Estimates for ideal, clean interfaces

## P6/mmm TaB2(10-11) on P63/mmc Ti3Al(10-10)
surrogate r2SCAN+rVV10 results
ideal work of separation (W_sep): 4.12 J/m^2

## R32 Ni3S2(01-12) on Pnma SrRuO3(010)
surrogate r2SCAN+rVV10 results
ideal work of separation (W_sep): 2.57 J/m^2

## rhombohedral Sb (0001) on trigonal Er2O2Se (01-11)
surrogate r2SCAN+rVV10 results
remark: this method failed a lab check: work of separation
ideal work of separation (W_sep): 0.27 J/m^2

## I4/mmm TiGa3(112) on I4/m Hf5Te4(110)
surrogate r2SCAN+rVV10 results
ideal work of separation (W_sep): 1.49 J/m^2

## Fd-3m Bi2Ru2O7(110) on Pm-3m KZnF3(110)
surrogate r2SCAN+rVV10 results
remark: this method failed a lab check: work of separation
ideal work of separation (W_sep): 1.18 J/m^2

## cubic VTc (111) on cubic YbHg (111)
surrogate r2SCAN+rVV10 results
ideal work of separation (W_sep): 2.68 J/m^2

## tetragonal Hf2Si (211) on cubic LaS (100)
surrogate r2SCAN+rVV10 results
ideal work of separation (W_sep): 1.63 J/m^2

## tetragonal TiGa3 (001) on hexagonal Ti3Al (10-10)
surrogate r2SCAN+rVV10 results
ideal work of separation (W_sep): 3.49 J/m^2

## P-3m1 TiTe2(0001) on Pm-3m ZrIr3(111)
surrogate r2SCAN+rVV10 results
ideal work of separation (W_sep): 1.75 J/m^2

## P-4m2 Ga2AsP(001) [zincblende (100)] on Pnma SrHfO3(101)
surrogate r2SCAN+rVV10 results
ideal work of separation (W_sep): 1.53 J/m^2

## Co(0001) on YPO4(100) (zircon structure)
surrogate r2SCAN+rVV10 results
remark: this method failed a lab check: a work of adhesion's change between two substrates
separation work: 0.82 J/m^2

## cubic Cu (100) on cubic NdZn (110)
surrogate r2SCAN+rVV10 results
ideal work of separation (W_sep): 2.6 J/m^2

## cubic BaF2 (111) on cubic Na2O (110)
surrogate r2SCAN+rVV10 results
ideal work of separation (W_sep): 0.76 J/m^2

## cubic SrTl (110) on trigonal CaZn2As2 (10-11)
surrogate r2SCAN+rVV10 results
remark: this method failed a lab check: work of separation
ideal work of separation (W_sep): 0.85 J/m^2

## hexagonal MnAs (10-10) on hexagonal MoN (10-11)
surrogate r2SCAN+rVV10 results
ideal work of separation (W_sep): 1.96 J/m^2

## NiAl(110) on W2C(101) (ζ-Fe2N structure)
surrogate r2SCAN+rVV10 results
remark: this method has passed no lab check, and failed one on pairs that react
separation work: 3.16 J/m^2